crystal, symmetry, case, theory, workfunction [eV]
MgNiP4(10-11) surface, R-3m, -, ML-r2SCAN, 4.68
ErSc2Mn3Co3Si3, Cm, (11-1) surface, ML-r2SCAN, 3.37
ZrZnGe(112) surface, I41/amd, -, ML-r2SCAN, 4.33
Sr5LaO6(100) surface, C2/m, -, ML-r2SCAN+rVV10, 3.09